amorphous Ta70Si23Ga7 oxide
functional: ML-r²SCAN+rVV10
remark: a learned potential made the glass
mass density ρm: 6.1 g cm⁻³

Zr0.72Hf0.13Ti0.11Ta0.04O0.73N0.86 glass
functional: ML-r²SCAN+rVV10
remark: a learned potential made the glass
mass density ρm: 6.2 g cm⁻³

Al2O3–Bi2O3 glass (79 mol% Al2O3, 21 mol% Bi2O3)
functional: ML-r²SCAN+rVV10
remark: a learned potential made the glass
mass density ρm: 4.8 g cm⁻³

(Ta2O5)0.395(La2O3)0.218(ZrO2)0.306(TeO2)0.081 glass
functional: ML-r²SCAN+rVV10
remark: a learned potential made the glass
mass density ρm: 7.0 g cm⁻³

(ZnO)0.88(Ga2O3)0.087(SiO2)0.033 glass
functional: ML-r²SCAN+rVV10
remark: a learned potential made the glass
mass density ρm: 5.3 g cm⁻³

amorphous W34Si25Al23Cu18 oxide
functional: ML-r²SCAN+rVV10
remark: a learned potential made the glass
mass density ρm: 4.3 g cm⁻³

amorphous Si86Cu14 oxide
functional: ML-r²SCAN+rVV10
remark: a learned potential made the glass
mass density ρm: 2.5 g cm⁻³

(Ta2O5)0.481(ZrO2)0.519 glass
functional: ML-r²SCAN+rVV10
remark: a learned potential made the glass
mass density ρm: 7.0 g cm⁻³